Q: What does ML-DFT (r2SCAN) give for Sr5B4TeO14 (P4/mnc, #128)?
A: The bulk modulus is 84 GPa.

Q: What does ML-DFT (r2SCAN) give for Au4TeSe4 (I-42m, #121)?
A: The bulk modulus is 38.1 GPa.

Task: estimate the ML-DFT (r2SCAN) result for OsHf2Au (Fm-3m, #225).
Answer: bulk modulus 196 GPa

Q: What does ML-DFT (r2SCAN) give for Ti2Co2Ir5Rh3 (Cmmm)?
A: The bulk modulus is 275 GPa.

Q: What does ML-DFT (r2SCAN) give for Ru3Ga2TaSc15 (Fd-3m, #227)?
A: The bulk modulus is 85 GPa.

Task: estimate the ML-DFT (r2SCAN) result for ordered ScTe0.5S0.5 (P3, #143).
Answer: bulk modulus 80 GPa

Task: estimate the ML-DFT (r2SCAN) result for BeGeAs2 (P-4m2, #115).
Answer: bulk modulus 78 GPa

Q: What does ML-DFT (r2SCAN) give for W7TiC8 (Pc, #7)?
A: The bulk modulus is 367 GPa.